Machine-learning estimates, not calculations

With ML-estimated r²SCAN+rVV10, we obtain for Co$_2$AlSi$_2$(0001) (P-3m1) on a Ga$_2$Se$_3$(010) (Cc) substrate (remark: this method failed a lab check: work of separation) a W$_{sep}$ of 0.77 J/m^2.
With ML-estimated r²SCAN+rVV10, we obtain for Pm-3m CsHgF3(110) on P42/mnm MgF2(110) a W$_{sep}$ of 1.06 J/m^2.
Calculations on SrSn(010) (Cmcm) on an AlN(11-20) (P6$_3$mc) substrate with ML-estimated r²SCAN+rVV10 (remark: this method failed a lab check: work of separation) yield a W$_{sep}$ of 0.79 J/m^2.
Calculations on Ti$_5$Te$_4$(110) (I4/m) on a DyH$_2$(111) (Fm-3m) substrate with ML-estimated r²SCAN+rVV10 yield a W$_{sep}$ of 1.07 J/m^2.